Estimated by a model fitted to DFT

compound & symmetry & case & functional & result \\
\hline
w-AlN & - & Zr occupying one Al site next to Al at an interstitial site & surrogate HSE06 & E_B (neutral) 2.24 eV \\
wurtzite ZnO & - & complex of sulfur replacing an oxygen atom and strontium replacing a zinc atom & surrogate HSE06 & neutral binding energy -0.29 eV \\
cubic BN & - & complex of barium at a boron site and substitutional oxygen on the nitrogen sublattice & estimated HSE06 & complex binding energy for total charge 0 2.76 eV \\
β-Si3N4 & - & Ge occupying one Si site paired with the Sn_Si substitutional defect at nearest-neighbour distance & ML-predicted HSE06 & association energy for Ge_Si(0) + Sn_Si(-2) → Ge_Si–Sn_Si(-2) 0.07 eV \\
zinc-blende ZnSe & F-43m & Ti on the Zn sublattice with one Sb atom in place of a host Zn atom as its nearest neighbour & surrogate HSE06 & equilibrium binding energy at the valence band's top -0.58 eV \\
β-Ga2O3 & - & Sn atom occupying a Ga site paired with a K atom at an interstitial site & ML-HSE06 & binding energy associated with Sn_Ga(+1) + K_i(+1) → Sn_Ga–K_i(+2) -0.38 eV \\
baddeleyite (ZrO2) & - & Mg_Zr-Y_Zr pair & surrogate HSE06 & binding energy (positive if they attract) (Fermi level at mid-gap) -0.25 eV \\
α-quartz SiO2 & - & As_Si substitutional defect paired with the Na_Si substitutional defect at nearest-neighbour distance & ML-HSE06 & binding energy for E_F pinned at the conduction band's bottom -1.33 eV \\
bixbyite In2O3 & - & O monovacancy adjacent to C on the In sublattice & ML-estimated HSE06 & binding energy (positive if they attract) (C_In(+1) + v_O(+1) + e⁻ → C_In–v_O(+1)) 1.24 eV \\
c-Si & - & Cu interstitial and the Ni_Si substitutional defect on neighbouring sites & surrogate HSE06 & complex binding energy, Ni_Si(0) + Cu_i(+1) → Ni_Si–Cu_i(+1) 0.52 eV \\
4H-SiC & P63mc & Cl in place of one C atom next to F substituting for C & ML-predicted HSE06 & binding energy (positive if they attract) (Cl_C(-1) + F_C(0) → Cl_C–F_C(-1)) 1.81 eV \\
diamond (C) & - & Al_C-Li_i pair & surrogate HSE06 & binding energy of the neutral pair 5.63 eV \\